Approximate values: calculated results with some random noise added.

With approximate hybrid DFT (HSE06), the metastable transition level below conduction band (+2/+1) for an oxygen vacancy (V_O) in zircon-type ZrSiO₄ is about 3.0 eV.
For Ge/Si0.0625Ge0.8125Sn0.125 on Ge(001), the hole barrier from the first layer into the second expected from approximate HSE06 + SOC is about -0.05 eV.
Applied to the carbon–zinc complex (C_Al–Zn_Al) in sapphire (aluminum(III) oxide) (remark: C_Al–Zn_Al(-3) has rearranged away from the named sites; the host may rearrange around C_Al–Zn_Al(-3)), approximate DFT (r2SCAN) gives the transition level above valence band (-2/-3) as about 5.2 eV.
The approximate DFT (r2SCAN) lowest energy found relative to the nearest pair (charge +1, 4.57 Å apart) for F on O's site next to Mg on Zn's site in wurtzite ZnO (P63mc) is 0.26 eV.
Q: What is the approximate r2SCAN+rVV10 with HSE06 band edges valence offset (film less substrate) for AgInO₂(011̄2) deposited on RbCl(100)? A: about 1.68 eV.
In approximate DFT (r2SCAN), the activation energy of diffusion associated with vacancy-mediated palladium diffusion on the silver sublattice in metallic silver (No. 225, fcc) is 2.1 eV.
Note on a bilayer with Bi₂Te₂S on top of WSe₂: electron barrier from the lower sheet into the upper with approximate r2SCAN+rVV10 with HSE06 band edges is -1.53 eV.
In the approximate r2SCAN with HSE06 band edges description of a Ti₃Sb contact to diamond(111) (remark: this method failed its lab check), the hole barrier is about 1.24 eV.
With the approximate r2SCAN+rVV10 with HSE06 band edges functional, the hole barrier from the lower sheet into the upper for a bilayer with HfS₃ on top of WSi₂N₄ (remark: this method failed a lab check: barrier for holes) works out to 1.05 eV.
Entry for Ti migration by the interstitial mechanism in Ga2O3 (C2/m, β-phase, charge +4): approximate hybrid DFT (HSE06) migration barrier (along [0 0 1]) = 0.4 eV.
The predicted transition level above valence band (-5/-6) for Ta on Hf's site next to Y on Hf's site in HfO2 (Pca21) (remark: some electrons of Ta_Hf–Y_Hf(-5) may be the host's own; Ta_Hf–Y_Hf(-5) may not be converged; some electrons of Ta_Hf–Y_Hf(-6) may be the host's own; Ta_Hf–Y_Hf(-6) may not be converged), using approximate DFT (r2SCAN), is about 4.67 eV.
In the approximate DFT (r2SCAN) description of calcium in rhodium at 800 K, the segregation energy at the deepest site is about -1.56 eV.
The approximate hybrid DFT (HSE06) prediction for the migration barrier (in all three dimensions) of indium hopping between interstitial positions in zinc monoselenide (No. 216, zinc-blende, q = +1) is 0.20 eV.
Density functional theory with approximate r2SCAN+rVV10 puts the work of separation for Fd-3m Ca2Ta2O7(110) on F-43m InAs(110) at 0.33 J/m².
